Rough figures, taken from calculations and perturbed at random.

For Al on Zn's site next to interstitial H in wurtzite ZnO (P63mc) (remark: at or just beyond a band edge in HSE06), the approximate PBE0 transition level below conduction band (+2/0) is about 0.37 eV.
The entry for migration of the Pd interstitial in hexagonal La2O3 (q = +2) records the approximate r2SCAN upper bound on the migration barrier (in all three dimensions) as 2.3 eV.
Within approximate HSE06 (Ansatz, unrelaxed), the shift of the electron barrier for As for Ge in the film (site 3, with 4 Ti and 2 Si as neighbours) at a contact of amorphous Ti0.33(Si,Ge)0.67 on Si0.5Ge0.5, sample 3 comes to about -0.17 eV.
Q: What is the approximate HSE06 binding energy (positive if they attract) (Fermi level at the conduction band's bottom) for a N_{Ge}-B_{Ge} pair in Ge? A: about -0.35 eV.
Property: hole barrier from the lower sheet into the upper; system: a vertical GaS/Sb2Te3 heterostructure of monolayers (remark: this method failed a lab check: barrier for holes); approximate r²SCAN+rVV10 with HSE06 band edges value: 2.0 eV.
In the approximate dielectric-dependent hybrid + SOC description of β-Al0.75Ga1.25O3/β-Al1.5Ga0.5O3 on β-Al1.5Ga0.5O3(001) (remark: this method failed a lab check: barrier for holes), the hole barrier from the first layer into the second is about 0.2 eV.
As for the Ga-on-Ge defect in atomic layer 3 (site 3, next to 2 Ge and 2 Si atoms) of the Si0.5Ge0.5/amorphous Ti0.50(Si,Ge)0.50 junction, sample 10, the segregation energy from the bulk with approximate HSE06 (VASP, unrelaxed) comes out at about -0.7 eV.
With the approximate r²SCAN+rVV10 with HSE06 band edges functional, the hole barrier from the lower sheet into the upper for a vertical WTe2/PbI2 heterostructure of monolayers (remark: this method failed a lab check: barrier for holes) works out to about -2.2 eV.
We report the approximate r2SCAN upper bound on the migration barrier (in all three dimensions) for migration of the C interstitial in monoclinic HfO2 (q = -2) as 2.24 eV.
System: the Ge/Hg0.3125Zn0.6875S0.75Te0.25 heterojunction, strained to Ge (110) (remark: this method failed a lab check: barrier for electrons); functional: approximate HSE06 + SOC; electron barrier from the first layer into the second: -0.7 eV.
Density functional theory with approximate HSE06 puts the metastable transition level below conduction band (+2/+1) for Mg on Si's site next to S on O's site in alpha-quartz SiO2 (P3221) (remark: Mg_Si–S_O(+1) may not be converged) at about 5.21 eV.
If you need the binding energy (positive if they attract) (Fermi level at the conduction band's bottom) for B on Ga's site next to Fe on Ga's site in wurtzite GaN (P63mc), approximate HSE06 gives about 0.3 eV.
